crystal & space group & case & method & remark & result \\
\hline
KNaLiAs & #11 & - & ML-r2SCANh & without LO-TO splitting & highest-frequency Γ mode without LO–TO splitting 396 1/cm \\
cubic Ca$_{3}$SnO (100) on top of rhombohedral CdCl$_{2}$ (0001) & - & - & ML-r2SCAN+rVV10 & this method failed a lab check & W$_{sep}$ 0.74 J/m² \\
MnRuVGa & F-43m & - & ML-r2SCAN meta-GGA & - & B$_{0}$ 160 GPa \\
amorphous silicon aluminum yttrium oxide (Al/(Si+Al+Y) = 0.27, Y/(Si+Al+Y) = 0.22) & - & - & ML-r2SCAN meta-GGA & a learned potential made the glass & energy of formation per atom -3.17 eV/atom \\
HfSi$_{15}$H$_{64}$ & #1 & (10$\bar{1}$) face & ML-r2SCAN+rVV10 & - & surface formation energy 0.07 J/m² \\
SnCdSi2P4 & Pc & - & ML-HSEsol & without LO-TO splitting & highest-frequency Γ mode without LO–TO splitting 517 1/cm \\
MoS$_{2}$ (molybdenum disulfide) & #160 & In incorporated on the Mo sublattice & ML-HSE06 hybrid DFT & further charges may be stable & (1+/0) charge transition level above the VBM 0.01 eV \\
TeH$_{20}$C$_{8}$S$_{3}$N$_{4}$ & #198 & - & ML-r2SCAN+rVV10 & - & conduction-band effective mass 6.8 m₀ \\